# Approximate values from a learned model for known or invented materials

When Ta11Nb5 (#6) is calculated with ML-r2SCAN, the bare Drude plasma energy is 7.50 eV.

We ran ML-r2SCAN on Ca8ZnInAu2N4 (#123) and found that its bare Drude plasma energy is 3.01 eV.